Compound	Theory	Remark	Schottky barrier to the conduction band [eV]
NbRh<sub>3</sub>(100) (Pm-3m) contact to NiO(100) (Fm-3m)	ML-r2SCAN+rVV10 with HSE06 band edges	this method failed a lab check	2.38
NbP(001) (I4<sub>1</sub>md) contact to CdF<sub>2</sub>(111) (Fm-3m), coincidence cell 2	ML-r2SCAN+rVV10 with HSE06 band edges	this method failed a lab check	0.22
YH<sub>2</sub>(111) (Fm-3m) contact to Ba<sub>2</sub>HfS<sub>4</sub>(110) (I4/mmm)	ML-r2SCAN+rVV10 with HSE06 band edges	this method failed a lab check	-0.63
RuAl(100) (Pm-3m) contact to BaGeO<sub>3</sub>(001) (P2<sub>1</sub>2<sub>1</sub>2<sub>1</sub>)	ML-r2SCAN+rVV10 with HSE06 band edges	this method failed a lab check	0.90
CoGa(110) (Pm-3m) contact to SiO<sub>2</sub>(10-10) (P3<sub>2</sub>21)	ML-r2SCAN+rVV10 with HSE06 band edges	this method failed a lab check	3.87
TiN(100) (Fm-3m) contact to In<sub>4</sub>Sn<sub>3</sub>O<sub>12</sub>(001) (P-1)	ML-r2SCAN+rVV10 with HSE06 band edges	this method failed a lab check	-0.59
Pm-3m YPd3(111) on P31c Si3N4(10-10)	ML-r2SCAN+rVV10 with HSE06 band edges	this method failed a lab check	4.16
Fe<sub>2</sub>B(001) (I4/mcm) contact to Mg<sub>2</sub>V<sub>2</sub>O<sub>7</sub>(001) (P-1)	ML-r2SCAN+rVV10 with HSE06 band edges	this method failed a lab check	0.56